# Approximate values from a learned model (not first-principles results)

Within ML-r2SCAN+U, monoclinic Ba4Sr2Cr3W3O18 (P21/c, #14) is found to have an estimated band gap of 0.7 eV.

Within ML-r2SCAN+rVV10 with HSE06 band edges, cubic Cs(110) on top of trigonal MgBr2(0001) (remark: this method failed a lab check) is found to have an electron barrier of 0.0 eV.

Cd on AlN(000-1) was studied in ML-r2SCAN with HSE06 band edges (remark: this method failed a lab check), where its electron barrier equals 3.8 eV.

1L WSi2N4/ZrSiS was studied in ML-r2SCAN+rVV10, where its unrelaxed work of separation equals 0.3 J/m².

Within ML-HSE06 with spin–orbit coupling, the In0.1875Al0.4375Ga0.375As/In0.125Al0.875As0.6875P0.3125 heterojunction, strained to GaAs (110) (remark: this method failed a lab check) is found to have an electron barrier from the first layer into the second of -0.1 eV.

triclinic Sr10TiNb4CuBiO24 (P-1, #2) was studied in ML-hybrid DFT (HSE06), where its estimated band gap equals 2.0 eV.

Within ML-DFT (r2SCAN), Au6SnSb (I4/mmm) is found to have a plasma energy in r2SCAN of 5.9 eV.

monoclinic LiPuCl5 (C2/c, #15) was studied in ML-r2SCAN+rVV10, where its formation energy equals -2.1 eV per atom.

Within ML-DFT (r2SCAN), SrAuCuSiSe4 (I-4) is found to have an electronic permittivity by r2SCAN of 7.9.

Within ML-HSE06 with spin-orbit coupling where it matters, over all directions, rhombohedral LuAlCO (R-3m, #166) is found to have an electron effective mass of 0.4 electron masses.

Within ML-r2SCAN+rVV10, monolayer GaTe on TiTe2 is found to have a unrelaxed work of separation of 0.2 J/m².

Within ML-DFT (r2SCAN), triclinic MgGaSiAs3 (P-1, #2) is found to have an estimated band gap of 1.1 eV.

Within ML-r2SCAN+rVV10, triclinic Rb6Ce3Y2SbS12 (P-1, #2) is found to have an electron effective mass of 4 electron masses.

Cmc21 Ge2ON2(110) on Pnma LaCrO3(100) was studied in ML-r2SCAN+rVV10 with HSE06 band edges, where its valence offset (film less substrate) equals -0.6 eV.

Within ML-r2SCAN+rVV10, cubic HfRu(100)/tetragonal Si3Ge(112) [diamond structure (110)] (remark: this method failed a lab check) is found to have a work of separation of 4.1 J/m².

Vac_F in triclinic CsNa4Li2F7 (P-1, #2) was studied in ML-hybrid DFT (HSE06) (remark: further charges may be stable), where its transition level above valence band (+1/0) equals 6.7 eV.

Within ML-DFT (r2SCAN), NbO on O-terminated diamond(111) is found to have an interface energy of -6.7 J/m².

Within ML-r2SCAN+U and HSE06, triclinic KCrCoF6 (P1, #1) is found to have an electronic permittivity of 2.2.

Within an ML model of a learned potential, amorphous La55Si45 oxide is found to have a density of 4.8 g/cm³.

Within ML-DFT (r2SCAN), monoclinic ordered RbTa0.4Nb0.6O2F2 (Cm, #8) is found to have a static dielectric constant of 27.

Within ML-HSE06 with spin–orbit coupling, the InP/In0.5Al0.5As0.625Sb0.375 heterojunction, strained to InP (001) (remark: this method failed a lab check) is found to have a hole barrier from the first layer into the second of -0.7 eV.

Ta_Ce in trigonal Li3CeAs2 (P-3m1, #164) (at the chemical potential limit most favorable to the defect) was studied in ML-r2SCAN with HSE06 band edges (remark: further charges may be stable), where its formation energy with Fermi level in mid gap equals 1.9 eV.

Within an ML model of a dielectric-dependent hybrid with spin–orbit coupling, the CaSnO3/LaAl0.5Sc0.5O3 heterojunction, strained to Sr0.5Ca0.5HfO3 (001) (remark: this method failed a lab check) is found to have an electron barrier from the first layer into the second of 2.3 eV.

Within ML-DFT (r2SCAN), neutral Vac_Sr in monoclinic Sr2Ir3O8 (C2/m, #12) (Sr-rich limit) is found to have a formation energy of 6.9 eV.

Within ML-DFT (r2SCAN), amorphous Ta31Si69 (at.%) (remark: a learned potential made the glass) is found to have a density of 8.4 g/cm³.

Within ML-r2SCAN+rVV10 with HSE06 band edges, the SrF2(111) (fluorite structure)–Ir(111) interface is found to have an electron barrier of 4.3 eV.

The (10-10) surface of Sr3As2P (P-62m) was studied in ML-r2SCAN+rVV10, where its surface energy equals 1.0 J/m².

Within ML-r2SCAN+rVV10, amorphous HfO2–B2O3 (71.8 mol% HfO2, 28.2 mol% B2O3) (remark: a learned potential made the glass) is found to have a Young's modulus of 108 GPa.

Within ML-r2SCAN+rVV10, amorphous Ca95N5 (at.%, density 2.257 g/cm³) (remark: a learned potential made the glass) is found to have a Young's modulus of 24 GPa.

Within an ML model of a learned potential, amorphous Si83Ta17 oxynitride with 23% N is found to have a density of 3.4 g/cm³.

tetragonal Y3MgCo2 (P4/mmm, #123) was studied in ML-DFT (r2SCAN), where its plasma frequency equals 3.4 eV.

amorphous Ga56Y22B17Si5 was studied in ML-DFT (r2SCAN) (remark: a learned potential made the glass; the modulus is about 15% above a fully relaxed glass's), where its Young's modulus equals 88 GPa.